Machine-learning estimates, not calculations

Within ML-predicted DFT-HSE06, the Cu-Na pair (Cuᵢ–Na_Al) in alpha-Al₂O₃ (remark: shallow levels aren't counted) is found to have a (-/3-) thermodynamic transition level above the valence band edge of 7.88 eV.

Within ML-predicted DFT-HSE06, interstitial Cr next to interstitial Cu in diamond cubic Si (Fd-3m) is found to have a pair binding energy for neutral defects (> 0 is attractive) of 0.66 eV.

Within surrogate DFT-HSE06, the H-Cu pair (Hᵢ–Cuᵢ) in monoclinic HfO₂ (P2₁/c) is found to have a pair binding energy for Cuᵢ (q = +2) + Hᵢ (q = +1) → (Cuᵢ–Hᵢ) (q = +3) (> 0 is attractive) of -0.32 eV.

Within estimated DFT-HSE06, the Fe-F pair (Feᵢ–Fᵢ) in monoclinic ZrO₂ (P2₁/c) (remark: shallow levels aren't counted) is found to have a (3+/2+) thermodynamic transition level above the valence band edge of 0.66 eV.

The vacancy-Sb pair (VC–SbC) in 3C-SiC (F4̄3m) was studied in ML-predicted DFT-HSE06, where its pair binding energy for Sb_C (q = +1) + V_C (q = 0) → (Sb_C–V_C) (q = +1) (> 0 is attractive) equals 1.87 eV.